Estimates for ideal, clean interfaces

With ML-estimated r2SCAN+rVV10, we obtain for the Pm3̄m HfRu(100)/Cmmm Nb₅B₆(010) interface a work of separation of 6.81 J/m².
With ML-estimated r2SCAN+rVV10, we obtain for the Pmn2₁ WTe₂(001)/I4₁/amd Sn(100) interface a work of separation of 0.4 J/m².
With ML-estimated r2SCAN+rVV10, we obtain for the Pm3̄n W(110)/Pca2₁ HfO₂(110) interface (remark: this method failed a lab check: work of separation) a work of separation of 3.04 J/m².
Calculations on the Pm3̄m VTc(100)/R3̄m Bi₂Te₃(0001) interface with ML-estimated r2SCAN+rVV10 (remark: this method failed a lab check: work of separation) yield a work of separation of 2.29 J/m².
With ML-estimated r2SCAN+rVV10, we obtain for the P6/mmm MgB₂(101̄1)/P4₂/mnm RuO₂(100) interface a work of separation of 4.24 J/m².
Calculations on the Fm3̄m Ag(100)/I4̄2d CuInS₂(110) interface with ML-estimated r2SCAN+rVV10 (remark: this method failed a lab check: work of separation) yield a work of separation of 1.11 J/m².
With ML-estimated r2SCAN+rVV10, we obtain for Fm-3m Co(100) on Fm-3m K2SnCl6(100) (remark: this method failed a lab check: work of separation) a work of separation of 0.39 J/m².
With ML-estimated r2SCAN+rVV10, we obtain for Mg(0001) in contact with Mo-terminated A15-structured Mo₃Si(001) (remark: this method has passed no lab check, and failed one on pairs that react) a work of separation of 2.23 J/m².
Calculations on the F4̄3m GaN(110)/P4₂/mnm MgSb₂O₆(100) interface with ML-estimated r2SCAN+rVV10 yield a work of separation of 3.47 J/m².
With ML-estimated r2SCAN+rVV10, we obtain for Pd(001) in contact with TaN-terminated TaN(0001) (ε-TaN type) (remark: this method has passed no lab check, and failed one on pairs that react) a work of separation of 2.65 J/m².
With ML-estimated r2SCAN+rVV10, we obtain for Pnnm FeSe2(010) on P63/mmc Na3P(10-10) a work of separation of 0.63 J/m².
Calculations on I-42d CuGaTe2(110) on R-3m B6O(10-11) with ML-estimated r2SCAN+rVV10 yield a work of separation of 1.68 J/m².
With ML-estimated r2SCAN+rVV10, we obtain for the Pm3̄n V₃Ge(110)/Pnnm Ti₂Se(110) interface a work of separation of 3.98 J/m².
Calculations on the P3̄m1 Ba₅Nb₄O₁₅(0001)/R3̄m MgAl₂Se₄(0001) interface with ML-estimated r2SCAN+rVV10 yield a work of separation of 0.28 J/m².
With ML-estimated r2SCAN+rVV10, we obtain for Cu₃Au(111) in contact with Sr-terminated cubic perovskite-structured SrMoO₃(001) (remark: this method has passed no lab check, and failed one on pairs that react) a work of separation of 1.27 J/m².
With ML-estimated r2SCAN+rVV10, we obtain for Re(0001) in contact with C49-structured ZrSi₂(001) (remark: this method has passed no lab check, and failed one on pairs that react) a work of separation of 4.11 J/m².
With ML-estimated r2SCAN+rVV10, we obtain for P-6m2 ZrTe(11-20) on P4/mbm YB4(110) a work of separation of 2.24 J/m².
With ML-estimated r2SCAN+rVV10, we obtain for the Cmcm YGe₃(010)/Fm3̄m NaCl(100) interface (remark: this method failed a lab check: work of separation) a work of separation of 0.85 J/m².
With ML-estimated r2SCAN+rVV10, we obtain for Cmcm ScSi(111) on Cmcm VB(010) a work of separation of 3.64 J/m².
With ML-estimated r2SCAN+rVV10, we obtain for Fm-3m TaN(100) on Fd-3m LiGa(100) a work of separation of 1.63 J/m².
Calculations on the P4/mmm CoPt(001)/I4̄2m Cu₂CdSiTe₄(103) interface with ML-estimated r2SCAN+rVV10 (remark: this method failed a lab check: work of separation) yield a work of separation of 2.68 J/m².
Calculations on the C2/m TiO(201̄)/Fm3̄m LiI(100) interface with ML-estimated r2SCAN+rVV10 (remark: this method failed a lab check: work of separation) yield a work of separation of 0.57 J/m².
With ML-estimated r2SCAN+rVV10, we obtain for the R3̄m PtCoO₂(0001)/P3₂21 SiO₂(101̄1) interface (remark: this method failed a lab check: work of separation) a work of separation of 3.35 J/m².
With ML-estimated r2SCAN+rVV10, we obtain for the F4̄3m BeTe(110)/Cmc2₁ SrBi₂Ta₂O₉(100) interface a work of separation of 1.01 J/m².
With ML-estimated r2SCAN+rVV10, we obtain for the Pnnm CuSe₂(001)/Pa3̄ PdSb₂(100) interface a work of separation of 0.95 J/m².
With ML-estimated r2SCAN+rVV10, we obtain for P63/mmc Co(10-11) on Fm-3m LaSb(100) a work of separation of 2.18 J/m².
With ML-estimated r2SCAN+rVV10, we obtain for the Im3̄m W(110)/Fm3̄m La(100) interface a work of separation of 3.04 J/m².
Calculations on P63/mmc Zr(10-10) on Fm-3m Pd(100) with ML-estimated r2SCAN+rVV10 yield a work of separation of 5.37 J/m².
With ML-estimated r2SCAN+rVV10, we obtain for Rh(111) on RuB2(210) (ruthenium diboride structure) (remark: this method has passed no lab check, and failed one on pairs that react) a work of separation of 4.26 J/m².
With ML-estimated r2SCAN+rVV10, we obtain for the P2₁/m V₂O₅(001)/R3̄m RbTmS₂(0001) interface a work of separation of 0.57 J/m².
With ML-estimated r2SCAN+rVV10, we obtain for Pnma IrGe(001) on I41md NbP(001) a work of separation of 3.79 J/m².
With ML-estimated r2SCAN+rVV10, we obtain for the I4/mcm Mo₅Si₃(110)/Pbcn V₂C(010) interface a work of separation of 5 J/m².